Estimates for ideal, clean interfaces

Task: estimate the surrogate r²SCAN+rVV10 result for the monoclinic Pt5Se4(001)/cubic TmMg(110) interface.
Answer: work of separation W_sep 3.16 J/m2

Task: estimate the surrogate r²SCAN+rVV10 result for I-42d ZnSiAs2(110) on F-43m GaAs(100).
Answer: work of separation W_sep 1.2 J/m2

Task: estimate the surrogate r²SCAN+rVV10 result for the hexagonal scandium oxysulfide (0001)/cubic DyNiSb(110) interface.
Answer: work of separation W_sep 1.02 J/m2

Task: estimate the surrogate r²SCAN+rVV10 result for the hexagonal NbAu2(11-20)/cubic lithium sulfide (110) interface (remark: this method failed a lab check: work of separation).
Answer: work of separation W_sep 1.41 J/m2

Q: What does surrogate r²SCAN+rVV10 give for the gold(001)/Al-terminated lithium aluminate (101) interface (remark: this method failed a lab check: a work of adhesion's change between two substrates)?
A: The work of separation W_sep is 0.94 J/m2.

Q: What does surrogate r²SCAN+rVV10 give for the tetragonal titanium aluminide (110)/cubic lithium selenide (110) interface (remark: this method failed a lab check: work of separation)?
A: The work of separation W_sep is 1.07 J/m2.

Q: What does surrogate r²SCAN+rVV10 give for the orthorhombic iridium monosilicide (011)/orthorhombic cesium sulfide (100) interface (remark: this method failed a lab check: work of separation)?
A: The work of separation W_sep is 0.89 J/m2.

Task: estimate the surrogate r²SCAN+rVV10 result for the iron(110)/ZrO2-terminated barium zirconate (001) interface (remark: this method failed a lab check: a work of adhesion's change between two substrates).
Answer: work of separation W_sep 1.64 J/m2

Q: What does surrogate r²SCAN+rVV10 give for the aluminum(001)/vanadium nitride (110) interface (remark: this method has passed no lab check, and failed one on pairs that react)?
A: The work of separation W_sep is 2.7 J/m2.

Q: What does surrogate r²SCAN+rVV10 give for the tetragonal tungsten disilicide (110)/cubic LuIr2(100) interface?
A: The work of separation W_sep is 3.91 J/m2.

Q: What does surrogate r²SCAN+rVV10 give for the cubic niobium monoxide (100)/orthorhombic Ba3P4(100) interface (remark: this method failed a lab check: work of separation)?
A: The work of separation W_sep is 2.83 J/m2.

Q: What does surrogate r²SCAN+rVV10 give for the rhombohedral La4Ti3O12(10-14)/cubic aluminum phosphide (100) interface?
A: The work of separation W_sep is 2.11 J/m2.

Q: What does surrogate r²SCAN+rVV10 give for Pnma TiB(101) on Pmn21 TaIrTe4(001)?
A: The work of separation W_sep is 2.04 J/m2.

Task: estimate the surrogate r²SCAN+rVV10 result for the hexagonal lanthanum(0001)/orthorhombic Nb3B4(001) interface.
Answer: work of separation W_sep 3.03 J/m2

Q: What does surrogate r²SCAN+rVV10 give for the hexagonal ZrNi3(10-11)/orthorhombic YCuS2(100) interface (remark: this method failed a lab check: work of separation)?
A: The work of separation W_sep is 2.09 J/m2.

Q: What does surrogate r²SCAN+rVV10 give for the cubic lithium chloride (100)/tetragonal AgYTe2(001) interface?
A: The work of separation W_sep is 0.37 J/m2.